an ML model of the study of adsorption in HSE06+D4 (starting from r2SCAN+rVV10's structures) gives cubic Cu2AsS3(221) in Pn-3m, cubic a H adsorption energy (HSE06+D4) of -0.5 eV.